Approximate values from a learned model (not calculations).

compound	space group	case	theory	remark	result
SrZn3(CO3)4	R32	-	ML-hybrid DFT (HSE06)	-	predicted Eg 6.03 eV
c-BN(110) with a cubic SrO(100) overlayer	-	-	ML-r²SCAN+rVV10 with HSE06 band edges	-	VBO (SrO relative to BN) 0.76 eV
tetragonal Y3HfIn4Sn3Rh2	P4/nmm	-	ML-DFT (r2SCAN)	-	plasma frequency 3.26 eV
hexagonal Bi (elemental bismuth)	P63/mmc	single copper impurity atom	ML-DFT (r2SCAN)	-	ΔH_sol (elemental solute reference) 1.44 eV
orthorhombic Zr2Zn3In3	Immm	-	ML-DFT (r2SCAN)	-	predicted Eg 0.00 eV
zinc-blende ZnTe(110) with an InSe(0001) [P-6m2] overlayer	-	-	ML-r²SCAN+rVV10 with HSE06 band edges	-	VBO (InSe relative to ZnTe) -0.29 eV
(001) monoclinic Mg7SCl12 surface	C2	from the bulk band edges	ML-hybrid DFT (HSE06)	-	valence band maximum below the vacuum level 8.35 eV
AuGa–H-terminated diamond(001) interface	-	-	ML-r²SCAN with HSE06 band edges	this method failed a lab check	n-type SBH 4.91 eV
orthorhombic ordered Ba0.5Sr1.5In	Pmc21	paired In-on-Ba and Ba-on-In antisites, charge: 0	ML-DFT (r2SCAN)	-	E_f (close antisite pair) 1.36 eV
Cu2CdSiTeSe3	Cm	Li on Cd's site	ML-DD-RSH-CAM	further charges may be stable	(0/-) CTL above the VBM 0.06 eV
film of fcc Cu(100) on cubic SrO(100), coincidence cell 2	-	-	ML-r²SCAN+rVV10	this method failed a lab check	interface separation energy 0.87 J/m^2
SiBaCaAlON glass (32.07 at.% Si, 4.06 at.% Ba, 3.65 at.% Ca, 0.81 at.% Al, 32.08 at.% O and 27.33 at.% N)	-	-	ML-DFT (r2SCAN)	a learned potential made the glass	static relative permittivity 8.3
Zr-Ta-O glass (cation ratio Zr:Ta = 56:44)	-	-	ML-r²SCAN+rVV10	a learned potential made the glass	Young's modulus E 118 GPa
(031) orthorhombic Be3TeSe2 surface	Imm2	-	ML-DFT (r2SCAN)	-	surface formation energy 0.54 J/m^2
monoclinic Ba2ZrTe4	P21/m	-	ML-r²SCAN+rVV10	-	predicted Eg 1.69 eV
cubic ordered Hg0.125Cd0.875Te	F-43m	point defect Sb_Te	ML-hybrid DFT (HSE06)	further charges may be stable	(0/-) CTL above the VBM 0.29 eV